Machine-learning estimates, not calculations

TiGe2(010) (Fddd) deposited on PdCu3(100) (Pm-3m) by ML-predicted r2SCAN+rVV10 → ideal work of separation (W_sep) 3.1 J/m2
NaCl(100) (Fm-3m) deposited on CoAl2O4(100) (Fd-3m) by ML-predicted r2SCAN+rVV10 → ideal work of separation (W_sep) 0.9 J/m2